Learned estimates of DFT results for real and hypothetical materials (not simulated directly)

With ML-r²SCAN+rVV10, we obtain for monolayer PbI2 on Nb(100) a unrelaxed work of separation of 2.57 J/m².

Calculations on the Sb2Te3 monolayer/Pd(110) interface with ML-r²SCAN+rVV10 yield a unrelaxed work of separation of 2.59 J/m².

Calculations on the SnS monolayer/NbN(100) interface with ML-r²SCAN+rVV10 yield a unrelaxed work of separation of 1.60 J/m².

Calculations on monolayer HfSe2 on Pd(110) with ML-r²SCAN+rVV10 yield a unrelaxed work of separation of 1.41 J/m².

With ML-r²SCAN+rVV10, we obtain for the ZrS3 monolayer/TaN(110) interface a unrelaxed work of separation of 4.91 J/m².

Calculations on the phosphorene monolayer/Ru(11-20) interface with ML-r²SCAN+rVV10 yield a unrelaxed work of separation of 6.09 J/m².

With ML-r²SCAN+rVV10, we obtain for the SnS2 monolayer/ZrC(100) interface a unrelaxed work of separation of 0.92 J/m².

Calculations on monolayer ZrS2 on Cu(110) with ML-r²SCAN+rVV10 yield a unrelaxed work of separation of 1.32 J/m².

Calculations on the Sb2Te3 monolayer/Sn(100) interface with ML-r²SCAN+rVV10 yield a unrelaxed work of separation of 0.44 J/m².

Calculations on monolayer PdSe2 on As(01-12) with ML-r²SCAN+rVV10 yield a unrelaxed work of separation of 0.35 J/m².

With ML-r²SCAN+rVV10, we obtain for monolayer BiOCl on Re(10-10) a unrelaxed work of separation of 0.64 J/m².

With ML-r²SCAN+rVV10, we obtain for monolayer WSi2N4 on ZrSiS a unrelaxed work of separation of 0.32 J/m².

With ML-r²SCAN+rVV10, we obtain for monolayer HfS2 on In(001) a unrelaxed work of separation of 0.45 J/m².

Calculations on the ZrS2 monolayer/Sb(01-12) interface with ML-r²SCAN+rVV10 yield a unrelaxed work of separation of 0.37 J/m².

With ML-r²SCAN+rVV10, we obtain for the MoSi2N4 monolayer/Ti2CCl2 interface a unrelaxed work of separation of 0.29 J/m².

With ML-r²SCAN+rVV10, we obtain for monolayer HfSe2 on Bi(0001) a unrelaxed work of separation of 0.29 J/m².

With ML-r²SCAN+rVV10, we obtain for the ZrSe2 monolayer/Co(10-10) interface a unrelaxed work of separation of 1.30 J/m².

Calculations on the HfSe2 monolayer/Re(0001) interface with ML-r²SCAN+rVV10 yield a unrelaxed work of separation of 1.24 J/m².

Calculations on the ZrNCl monolayer/Ru(10-11) interface with ML-r²SCAN+rVV10 yield a unrelaxed work of separation of 0.52 J/m².

With ML-r²SCAN+rVV10, we obtain for the phosphorene monolayer/AuAl2(111) interface a unrelaxed work of separation of 1.03 J/m².

With ML-r²SCAN+rVV10, we obtain for monolayer antimonene on W(111) a unrelaxed work of separation of 4.39 J/m².

With ML-r²SCAN+rVV10, we obtain for the h-BN monolayer/Mo(111) interface a unrelaxed work of separation of 0.52 J/m².

With ML-r²SCAN+rVV10, we obtain for the GeSe monolayer/Sb(0001) interface a unrelaxed work of separation of 0.36 J/m².

With ML-r²SCAN+rVV10, we obtain for monolayer α-In2Se3 (octahedral In down) on Sn(100) a unrelaxed work of separation of 0.46 J/m².